Crystal, Space group, Theory, Modulus of hydrostatic compression [GPa]
Cd₃Sc₂Se₆, R3, ML-r²SCAN+rVV10, 50